Predictions of a model fitted to DFT for possibly hypothetical materials:

- AuSn15Te16 in R3m, #160, neutral Sn vacancy, Sn-rich: ML-r2SCAN E_f 0.08 eV
- NdS in R3m, #160, neutral Nd vacancy, Nd-rich: ML-r2SCAN+rVV10 E_f 2.41 eV
- NiGaO3 in C2, #5, neutral O vacancy, O-rich: ML-r2SCAN E_f 2.24 eV
- La3PtAg in C2/m, #12, neutral Ag vacancy, Ag-rich: ML-r2SCAN E_f 0.78 eV
- BeSiAsP in Cc, neutral As vacancy, As-rich: ML-r2SCAN E_f 3.53 eV
- SrZnO2 in Pnma, #62, neutral Sr vacancy, Sr-rich: ML-r2SCAN E_f 8.34 eV
- Ti5NbC6 in C2/m, #12, neutral C vacancy, C-rich: ML-r2SCAN E_f 0.57 eV
- ThO2 in P3221, #154, neutral O vacancy, O-rich: ML-r2SCAN+U E_f 6.70 eV